junction between CdSSe (62.5% Se) and AlGaSb (50% Al) (substrate: GaSb(001))
functional: ML-HSE06 with spin–orbit coupling
remark: this method failed a lab check
barrier height for holes going from CdS<sub>0.375</sub>Se<sub>0.625</sub> to Al<sub>0.5</sub>Ga<sub>0.5</sub>Sb: -1.41 eV

junction between AlGaP (31.25% Al) and InAlP (31.25% In) (substrate: GaAs(001))
functional: ML-HSE06 with spin–orbit coupling
remark: this method failed a lab check
barrier height for holes going from Al<sub>0.3125</sub>Ga<sub>0.6875</sub>P to In<sub>0.3125</sub>Al<sub>0.6875</sub>P: 0.33 eV

junction between AlGaAs (18.75% Al) and Zn<sub>0.5</sub>Cd<sub>0.5</sub>Se<sub>0.375</sub>Te<sub>0.625</sub> (substrate: GaSb(110))
functional: ML-HSE06 with spin–orbit coupling
remark: this method failed a lab check
barrier height for holes going from Al<sub>0.1875</sub>Ga<sub>0.8125</sub>As to Zn<sub>0.5</sub>Cd<sub>0.5</sub>Se<sub>0.375</sub>Te<sub>0.625</sub>: 0.46 eV

junction between In<sub>0.375</sub>Al<sub>0.25</sub>Ga<sub>0.375</sub>As<sub>0.5</sub>Sb<sub>0.5</sub> and InAs (substrate: GaSb(110))
functional: ML-HSE06 with spin–orbit coupling
remark: this method failed a lab check
barrier height for holes going from In<sub>0.375</sub>Al<sub>0.25</sub>Ga<sub>0.375</sub>As<sub>0.5</sub>Sb<sub>0.5</sub> to InAs: 0.28 eV